{"compound": "CuPRu", "space_group": "#62", "method": "ML-r2SCAN", "predicted electronic band gap [eV]": 0.0}
{"compound": "BaBi2O4", "space_group": "#12", "system": "Pb incorporated on the Bi sublattice (PbBi)", "method": "ML-r2SCAN+rVV10 with HSE06 band edges", "remark": "further charges may be stable", "(0/-) level relative to the valence band maximum [eV]": 1.2}
{"compound": "GaMgO3", "space_group": "P21/c", "system": "(010) surface", "method": "ML-r2SCAN", "VBM depth below vacuum [eV]": 6.2}
{"compound": "O-terminated diamond (001)–Sr interface", "method": "ML-r2SCAN with HSE06 band edges", "remark": "this method failed a lab check", "ΦBn [eV]": 4.1}
{"compound": "β-(Al0.125Ga0.875)2O3/β-Ga2O3 heterostructure (substrate: β-Al0.5In0.5GaO3(010))", "method": "an ML model of a dielectric-dependent hybrid + spin-orbit coupling", "remark": "this method failed a lab check", "valence-band edge of β-Al0.25Ga1.75O3 above that of β-Ga2O3 [eV]": 0.0}
{"compound": "CrHfSbO6", "space_group": "#18", "method": "ML-r2SCAN+U", "remark": "without LO-TO splitting", "highest optical phonon frequency at Γ [cm⁻¹]": 791}
{"compound": "LaLuGaRh2", "space_group": "#12", "method": "ML-r2SCAN", "E_form [eV atom⁻¹]": -0.9}
{"compound": "ScRh3", "space_group": "#166", "method": "ML-r2SCAN", "bulk modulus [GPa]": 206}
{"compound": "Na2Gd3VW4O20", "space_group": "#82", "method": "ML-r2SCAN", "r2SCAN electronic dielectric constant": 3.9}
{"compound": "SnS monolayer supported on Pd (110)", "method": "ML-r2SCAN+rVV10", "unrelaxed work of separation W_sep [J/m^2]": 3.0}
{"compound": "Ba3Sr2Ge2", "space_group": "#12", "method": "ML-r2SCAN", "ωp [eV]": 1.3}
{"compound": "InAs/SiGe (18.75% Ge) heterostructure (substrate: Al0.75Ga0.25Sb(001))", "method": "ML-HSE06 + spin-orbit coupling", "remark": "this method failed a lab check", "valence-band edge of InAs above that of Si0.8125Ge0.1875 [eV]": -0.3}